At the ML-DFT (r2SCAN) level, amorphous Mn86Sr10Si4 oxide (remark: a learned potential made the glass) shows a static dielectric constant of 13.